Neural-network predictions for possibly hypothetical materials (not simulated directly).

Q: What does ML-r²SCAN+rVV10 give for Rh(001) on Al-ended Nb2AlC(0001) (211 MAX structure) (remark: this method failed a lab check)?
A: The equilibrium contact angle is 36 degrees.

Task: estimate the ML-r²SCAN+rVV10 result for Na (110)/ZnO (10−10) (wurtzite structure) (remark: this method failed a lab check).
Answer: equilibrium contact angle 0 degrees

Task: estimate the ML-r²SCAN+rVV10 result for Al3Sc(111) on CaTiO3(100) (orthorhombic perovskite structure) (remark: this method failed a lab check).
Answer: equilibrium contact angle 97 degrees

Q: What does ML-r²SCAN+rVV10 give for Ca (001)/CeO2 (111) (fluorite structure) (remark: this method failed a lab check)?
A: The equilibrium contact angle is 0 degrees.

Q: What does ML-r²SCAN+rVV10 give for Nb(110) on Mo-ended Mo3Si(110) (A15 structure) (remark: this method failed a lab check)?
A: The equilibrium contact angle is 29 degrees.

Q: What does ML-r²SCAN+rVV10 give for Pb (001)/WC-terminated W2C (110) (ζ-Fe2N structure) (remark: this method failed a lab check)?
A: The equilibrium contact angle is 0 degrees.

Task: estimate the ML-r²SCAN+rVV10 result for Al (111)/Ta-terminated Ta2N (10−11) (ε-Fe2N structure) (remark: this method failed a lab check).
Answer: equilibrium contact angle 1 degrees

Task: estimate the ML-r²SCAN+rVV10 result for Sr (001)/WSi-terminated W5Si3 (110) (W5Si3 structure) (remark: this method failed a lab check).
Answer: equilibrium contact angle 0 degrees

Q: What does ML-r²SCAN+rVV10 give for Sn(100) on Mg-ended MgB2(0001) (aluminium diboride structure) (remark: this method failed a lab check)?
A: The equilibrium contact angle is 2 degrees.

Q: What does ML-r²SCAN+rVV10 give for Pt (001)/Mo2N (001) (anti-anatase structure) (remark: this method failed a lab check)?
A: The equilibrium contact angle is 44 degrees.

Q: What does ML-r²SCAN+rVV10 give for CuAu (101)/Ga2O3 (0001) (corundum structure) (remark: this method failed a lab check)?
A: The equilibrium contact angle is 100 degrees.

Q: What does ML-r²SCAN+rVV10 give for RuAl (110)/Pt2Si (112) (ThH2 structure) (remark: this method failed a lab check)?
A: The equilibrium contact angle is 66 degrees.

Task: estimate the ML-r²SCAN+rVV10 result for CoAl(110) on SrMoO3(110) (cubic perovskite structure) (remark: this method failed a lab check).
Answer: equilibrium contact angle 105 degrees

Q: What does ML-r²SCAN+rVV10 give for Pd(111) on SrO(001) (rock salt structure) (remark: this method failed a lab check)?
A: The equilibrium contact angle is 113 degrees.

Task: estimate the ML-r²SCAN+rVV10 result for CuZn (110)/Sc2O3 (110) (bixbyite structure) (remark: this method failed a lab check).
Answer: equilibrium contact angle 114 degrees

Q: What does ML-r²SCAN+rVV10 give for Cr(110) on LaOCl(001) (matlockite structure) (remark: this method failed a lab check)?
A: The equilibrium contact angle is 140 degrees.

Task: estimate the ML-r²SCAN+rVV10 result for Pb (111)/WO3 (001) (monoclinic tungsten trioxide structure) (remark: this method failed a lab check).
Answer: equilibrium contact angle 75 degrees

Task: estimate the ML-r²SCAN+rVV10 result for Pb (111)/TiO2-terminated BaTiO3 (001) (cubic perovskite structure) (remark: this method failed a lab check).
Answer: equilibrium contact angle 69 degrees

Task: estimate the ML-r²SCAN+rVV10 result for W (110)/IrO2 (110) (rutile structure) (remark: this method failed a lab check).
Answer: equilibrium contact angle 86 degrees

Task: estimate the ML-r²SCAN+rVV10 result for Os (0001)/B-terminated HfB2 (0001) (aluminium diboride structure) (remark: this method failed a lab check).
Answer: equilibrium contact angle 63 degrees

Task: estimate the ML-r²SCAN+rVV10 result for Li(110) on LaB6(111) (calcium hexaboride structure) (remark: this method failed a lab check).
Answer: equilibrium contact angle 1 degrees

Q: What does ML-r²SCAN+rVV10 give for Ca (111)/TiN (001) (rock salt structure) (remark: this method failed a lab check)?
A: The equilibrium contact angle is 0 degrees.

Q: What does ML-r²SCAN+rVV10 give for Ga (010)/Sr-terminated SrHfO3 (010) (orthorhombic perovskite structure) (remark: this method failed a lab check)?
A: The equilibrium contact angle is 103 degrees.

Task: estimate the ML-r²SCAN+rVV10 result for Pd(111) on B-ended NbB2(0001) (aluminium diboride structure) (remark: this method failed a lab check).
Answer: equilibrium contact angle 0 degrees

Task: estimate the ML-r²SCAN+rVV10 result for Ir (111)/B-terminated NbB2 (0001) (aluminium diboride structure) (remark: this method failed a lab check).
Answer: equilibrium contact angle 60 degrees

Q: What does ML-r²SCAN+rVV10 give for Ta (110)/Mo2N (001) (anti-anatase structure) (remark: this method failed a lab check)?
A: The equilibrium contact angle is 53 degrees.

Task: estimate the ML-r²SCAN+rVV10 result for AgMg (110)/TiSi (110) (FeB structure) (remark: this method failed a lab check).
Answer: equilibrium contact angle 37 degrees

Q: What does ML-r²SCAN+rVV10 give for Zn (0001)/NbO (110) (niobium monoxide structure) (remark: this method failed a lab check)?
A: The equilibrium contact angle is 0 degrees.

Task: estimate the ML-r²SCAN+rVV10 result for CuPd (110)/OsB2 (210) (ruthenium diboride structure) (remark: this method failed a lab check).
Answer: equilibrium contact angle 44 degrees

Task: estimate the ML-r²SCAN+rVV10 result for Al (111)/Mo2C (101) (ζ-Fe2N structure) (remark: this method failed a lab check).
Answer: equilibrium contact angle 0 degrees

Task: estimate the ML-r²SCAN+rVV10 result for Ti (0001)/C-terminated WC (0001) (tungsten carbide structure) (remark: this method failed a lab check).
Answer: equilibrium contact angle 0 degrees

Task: estimate the ML-r²SCAN+rVV10 result for Au(111) on Sr-ended SrVO3(001) (cubic perovskite structure) (remark: this method failed a lab check).
Answer: equilibrium contact angle 91 degrees